Values estimated by a neural network (not calculations).

ML-DFT (r2SCAN) gives amorphous Al<sub>2</sub>O<sub>3</sub> covered by crystalline Mn, interfacial oxygen 2 nm⁻² (remark: a learned potential made the glass; this method failed a lab check) an effective workfunction Φ<sub>eff</sub> of 4.5 eV.
ML-DFT (r2SCAN) gives amorphous ZrO<sub>2</sub> covered by La<sub>3</sub>Ti (remark: a learned potential made the glass; this method failed a lab check) an effective workfunction Φ<sub>eff</sub> of 3.6 eV.
ML-DFT (r2SCAN) predicts that amorphous HfO<sub>2</sub> covered by crystalline HfLaN<sub>2</sub> (remark: a learned potential made the glass; this method failed a lab check) has an effective workfunction Φ<sub>eff</sub> of 3.4 eV.
ML-DFT (r2SCAN) predicts that Bi3Zn on amorphous HfO2 with 7 O/nm² between them (remark: a learned potential made the glass; this method failed a lab check) has an effective workfunction Φ<sub>eff</sub> of 4.9 eV.